Output of a DFT surrogate (not calculations)

ML-r²SCAN+U predicts that orthorhombic InScO$_3$ in Pnma, no. 62 has a m$_h$* of 2.29 m_e.

ML-r²SCAN+U predicts that triclinic Mn$_4$ZnFe$_6$Cu$_3$O$_{19}$ in P-1, no. 2 has a m$_h$* of 3.6 m_e.

ML-r²SCAN+U predicts that trigonal NiInSbO$_6$ in P-31c, no. 163 has a m$_h$* of 3.8 m_e.

ML-DFT (r2SCAN) predicts that monoclinic Ba$_2$TaTiBeAlO$_9$ in P2$_1$/m, no. 11 has a m$_h$* of 4.2 m_e.